Estimates from a network trained on simulations (not first-principles results).

With ML-r2SCAN+rVV10, we obtain for In5CuSe8 (F-43m) a bulk modulus of 66 GPa.
With an ML model of the study of adsorption in HSE06+D4 (starting from r2SCAN's structures), we obtain for the CuHo2Si4O12 (001) surface (P-1) a ΔE_ads of O (HSE06-D4) of 3.55 eV.
With ML-r2SCAN+U, we obtain for AlFeAg4O12 (P4/mbm) a bulk modulus of 143 GPa.
Calculations on the (110) surface of Na2GeSiO4 (Pmn21) with ML-r2SCAN+U yield a surface energy γ of 0.42 J/m^2.
With ML-r²SCAN, we obtain for Ga2MgSb2O7 (Pm) an electron effective mass of 0.75 m_e.
With ML-r2SCAN+rVV10, we obtain for the WMgNa4O6 (100) surface (C2) (from the bulk band edges) an IP of 4.44 eV.
Calculations on Au3NpPtRb (P21/m) with ML-r2SCAN+rVV10 yield a formation energy from the elements of -0.47 eV per atom.
With ML-HSE06 + SOC, we obtain for the Ga0.25Al0.75As/ZnSe0.75S0.25 interface, coherently strained to (110)-oriented Si0.875Sn0.125 (remark: this method failed a lab check) a band offset VBM(Al0.75Ga0.25As) − VBM(ZnS0.25Se0.75) of 0.77 eV.
Calculations on Fm-3m LiBr(110) on P63/mmc MoTe2(0001) with ML-r2SCAN+rVV10 (remark: this method failed a lab check) yield a work of separation of 0.23 J/m^2.
With ML-HSE06 + SOC, we obtain for the CdTe0.75S0.25/Hg0.5Mg0.5S0.25Te0.75 interface, coherently strained to (001)-oriented CdTe (remark: this method failed a lab check) a band offset CBM(Hg0.5Mg0.5S0.25Te0.75) − CBM(CdS0.25Te0.75) of -0.10 eV.
Calculations on a neutral iridium monovacancy (V_Ir) in IrMn3 (Pmmm) (iridium-rich environment) with ML-r²SCAN yield a ΔE_f of 2.77 eV.
With ML-r²SCAN, we obtain for SnCdLi2Se4 (I-42m) an average LTC at room temperature excluding isotope scattering, from r2SCAN Boltzmann transport calculations of 5.3 W/(m·K).
Calculations on the NbZn3/N-terminated diamond(111) contact with ML-r2SCAN with HSE06 band edges (remark: this method failed a lab check) yield an electron barrier height of 0.80 eV.
With ML-HSE, we obtain for a gallium antisite on the selenium site (Ga_Se) in β-NaFeO2-type lithium gallium selenide (remark: further charges may be stable) a trap level E_t − E_v (+/0) of 1.78 eV.
With ML-r2SCAN+rVV10, we obtain for C16H17PO3Te2 (P-1) a predicted electronic band gap of 2.25 eV.
Calculations on amorphous Hf56Si25Sr19 oxide with ML-r2SCAN+rVV10 (remark: a learned potential made the glass) yield a density ρ of 6.63 g cm⁻³.
With ML-r2SCAN+U, we obtain for GaAsTe2 (C2/m) a bulk modulus of 22.3 GPa.
Calculations on a-TaSiAlON (22.3 at.% Ta, 9.5 at.% Si, 2 at.% Al, 43 at.% O and 23.2 at.% N) with ML-r²SCAN (remark: a learned potential made the glass) yield a formation energy per atom (ΔE_f) of -2.18 eV per atom.
Calculations on the Ga2MgGeN4 (101) surface (I-4) with ML-r²SCAN yield an IP of 4.92 eV.
Calculations on a-SiLaHfON (26.2 at.% Si, 8.7 at.% La, 6.6 at.% Hf, 18.1 at.% O and 40.4 at.% N) with ML-r2SCAN with HSE06's shift (remark: a learned potential made the glass; this method failed a lab check) yield a predicted optical gap E_opt from Tauc extrapolation of 3.86 eV.
With ML-r2SCAN+rVV10, we obtain for Mg(0001) on MgF2(101) (rutile structure) (remark: this method failed a lab check) a work of separation of 0.50 J/m^2.
With ML-r2SCAN+rVV10, we obtain for bilayer CoNiTe4 (remark: this method failed a lab check) a work of separation of 0.713 J/m^2.
Calculations on the a-Al0.5Zr0.5O1.27N0.32/AlGaAs2 interface with ML-r2SCAN with hybrid band edges (remark: a learned potential made the glass; this method failed a lab check) yield a conduction band offset (Al0.5Zr0.5O1.27N0.32 relative to AlGaAs2) of 0.80 eV.
With ML-r2SCAN+rVV10, we obtain for bilayer VFeTe4 (remark: this method failed a lab check) a work of separation of 0.370 J/m^2.
Calculations on Rh2LaMn3As3 (Amm2) with ML-r²SCAN yield a predicted electronic band gap of 0.00 eV.
With ML-r²SCAN, we obtain for amorphous B34Ti33W33 (remark: a learned potential made the glass) a density ρ of 10.20 g cm⁻³.
With ML-GW (G₀W₀@r2SCAN), we obtain for Ag11Al2Cs3TeS9 (C2/c) a predicted electronic band gap of 1.92 eV.
With ML-r2SCAN+rVV10, we obtain for the (10-15) surface of Ca2PtInAlAs3 (P-3m1) an electron work function of 4.09 eV.
With ML-r2SCAN+rVV10, we obtain for Bi2SrSe4 (R-3m) a shear modulus of 20.2 GPa.
With ML-r²SCAN, we obtain for Ni4ZnPdS8 (I-4m2) (remark: without LO-TO splitting) a maximum zone-center phonon frequency (no LO-TO splitting) of 406 cm-1.
With an ML model of the study of adsorption in HSE06 (starting from r2SCAN+rVV10's structures), we obtain for the (010) surface of Cu2GeS3 (Cmc21) an E_ads of CO (HSE06) of -0.47 eV.
Calculations on single-layer HfSe2 in contact with Ir(110) with ML-r2SCAN+rVV10 with HSE06 band edges (remark: this method failed a lab check) yield an electron barrier height of 0.42 eV.